Estimates from a network trained on simulations for possibly hypothetical materials (not first-principles results):

Q: What does ML-r2SCAN+rVV10 give for B21H15NO2 [P-1]?
A: The hole mass is 13 m_e.

Task: estimate the ML model of a dielectric-dependent hybrid with spin–orbit coupling result for the β-Al1.25In0.5Ga0.25O3–β-Al0.75In0.25GaO3 heterointerface, strained to β-Al0.25In0.25Ga1.5O3 (−201) (remark: this method failed a lab check).
Answer: electron barrier from the first layer into the second -0.2 eV

Q: What does ML-r2SCAN+rVV10 with HSE06 band edges give for a S antisite on the Te site in NbHTeS [R3m] (remark: further charges may be stable)?
A: The transition level above valence band (+1/0) is 0.0 eV.

Q: What does ML-r2SCAN+rVV10 with HSE06 band edges give for a substitutional N impurity at the Se site in MgCdZn2Se4 [I-42m] (growth conditions giving the lowest defect formation energy) (remark: further charges may be stable)?
A: The formation energy with Fermi level in mid gap is 2.2 eV.

Q: What does ML-r2SCAN+rVV10 give for TcS2ICl [P-1]?
A: The hole mass is 3.0 m_e.

Task: estimate the ML-r2SCAN+rVV10 result for TlCrGeSeS3 [P21/m].
Answer: formation energy -0.6 eV per atom

Q: What does ML-DFT-r2SCAN give for the Pt3Cr/amorphous ZrO2 interface, with 7 O/nm² at the interface (remark: a learned potential made the glass)?
A: The unrelaxed work of separation is 2.7 J/m².

Q: What does ML-DFT-r2SCAN give for Ir3Sc on amorphous HfSiO4 (remark: a learned potential made the glass; this method failed a lab check)?
A: The effective work function is 4.3 eV.

Q: What does ML-DFT-r2SCAN give for Hf9In6Cu8B4 [Fm-3m]?
A: The predicted band gap is 0.0 eV.

Q: What does ML-DFT-r2SCAN give for the (001) surface of YPd6Ga [P4/mmm]?
A: The surface energy is 1.5 J/m².

Q: What does ML-DFT-r2SCAN give for Ga4Al5 [R-3m]?
A: The phonon-limited resistivity at 300 K is 6 μΩ cm.

Task: estimate the ML-r2SCAN+rVV10 with HSE06 band edges result for Fm-3m CoSi2(111) on a R-3c In5Cl9(01-12) substrate (remark: this method failed a lab check).
Answer: electron barrier 1.3 eV

Task: estimate the ML-RPBE result for the La4PNSe2 (111) surface [P2/m].
Answer: adsorption energy of CO by RPBE -1.0 eV

Q: What does ML-DFT-r2SCAN give for amorphous Si10As10Se80 (remark: a learned potential made the glass)?
A: The static dielectric constant is 8.

Task: estimate the ML-DFT-r2SCAN result for the BeSnSiO5 (112) surface [P21/m].
Answer: ionization energy 7.5 eV

Q: What does ML-r2SCAN with hybrid band edges give for a film of amorphous Hf0.8In0.2O1.9 on 4H-SiC (remark: a learned potential made the glass; this method failed a lab check)?
A: The electron barrier is 0.0 eV.